Surrogate-model predictions

Task: estimate the surrogate HSE06 result for substitutional In on the Hf sublattice next to a Sr_Hf substitution in polar orthorhombic HfO2.
Answer: stabilization energy of the pair in In_Hf(-1) + Sr_Hf(0) → In_Hf–Sr_Hf(-1) 0.46 eV

Task: estimate the surrogate HSE06 result for a complex of Mg on the Si site and substitutional Zr on the Hf sublattice in zircon-type HfSiO4.
Answer: fixed-charge binding energy for Mg_Si(-2) + Zr_Hf(0) → Mg_Si–Zr_Hf(-2) 0.17 eV

Task: estimate the ML-HSE06 result for the Al_In substitutional defect in the first coordination shell of Li substituting for Zn in InGaZnO4 (P2/m) (an ordered alloy) (remark: shallow levels aren't counted).
Answer: transition level above valence band (0/-1) 0.67 eV

Task: estimate the surrogate HSE06 result for the Cr interstitial in charge state 0 in SiGe, ordered as zinc blende (the real alloy is random).
Answer: migration energy 0.76 eV

Q: What does ML-predicted HSE06 give for the first-neighbour pair formed by interstitial H and N occupying one O site in cassiterite (SnO2)?
A: The binding energy with pair and constituents neutral is 1.92 eV.

Q: What does ML-predicted HSE06 give for O on Si's site next to a vacancy of O in α-quartz SiO2 (P3221)?
A: The energy lowering upon pairing, O_Si(0) + v_O(+2) → O_Si–v_O(+2) is 3.38 eV.

Task: estimate the ML-estimated HSE06 result for a V_B vacancy next to a Cu atom at an interstitial site in bulk hexagonal BN.
Answer: neutral binding energy 6.87 eV

Task: estimate the surrogate HSE06 result for a C_O substitution next to Y on the Ti site in rutile TiO2.
Answer: binding energy evaluated at mid-gap 0.53 eV